Machine-learning estimates, not calculations

compound  symmetry  case  functional  remark  result
cubic silicon carbide  F-43m  oxygen–vacancy pair moving on the carbon sublattice, 3C, neutral charge state  estimated HSE06  -  migration barrier 4.06 eV
2H-tungsten disulfide  -  sodium in an interstitial position next to a tantalum dopant on a tungsten site  ML-HSE06  -  binding energy (positive if they attract) (between neutral defects) 1.96 eV
alpha-alumina  -  germanium dopant on an aluminum site next to a beryllium dopant on an aluminum site  estimated HSE06  shallow levels aren't counted  transition level above valence band (+2/+1) 0.46 eV
diamond (carbon)  -  nitrogen in an interstitial position next to silicon at a substitutional site  estimated HSE06  -  binding energy (positive if they attract) (Fermi level at mid-gap) 0.29 eV
monoclinic ordered Hf0.5Zr0.5O2  Pc  titanium dopant on a hafnium site next to a carbon dopant on a zirconium site, an ordered alloy  ML-estimated HSE06  -  binding energy (positive if they attract) (C_Zr(+3) + Ti_Hf(0) → C_Zr–Ti_Hf(+3)) 0.63 eV
β-silicon nitride  -  titanium dopant on a silicon site next to a silver dopant on a silicon site  ML-HSE06  -  binding energy (positive if they attract) (Ag_Si(+1) + Ti_Si(0) → Ag_Si–Ti_Si(+1)) 0.31 eV
wurtzite beryllium oxide  P6_3mc  chlorine in an interstitial position next to a magnesium dopant on a beryllium site  ML-HSE06  -  binding energy (positive if they attract) (between neutral defects) 0.72 eV
o-hafnium oxide  Pca2_1  titanium dopant on a hafnium site next to a nickel dopant on a hafnium site  estimated HSE06  -  binding energy (positive if they attract) (Fermi level at the conduction band's bottom) -0.58 eV
cubic gallium arsenide  F-43m  cobalt diffusing interstitially, zinc-blende, neutral charge state  ML-estimated r2SCAN  -  migration barrier 0.31 eV
monoclinic zirconia  -  fluorine in an interstitial position next to an oxygen monovacancy  ML-HSE06  shallow levels aren't counted  transition level above valence band (+2/+1) 0.55 eV
monoclinic gallium oxide  -  beryllium in an interstitial position next to a scandium dopant on a gallium site  ML-predicted HSE06  -  binding energy (positive if they attract) (Fermi level at the conduction band's bottom) 0.22 eV
rutile germanium dioxide  -  tungsten dopant on a germanium site next to a sulfur dopant on an oxygen site  ML-HSE06  shallow levels aren't counted  transition level above valence band (+1/0) 3.13 eV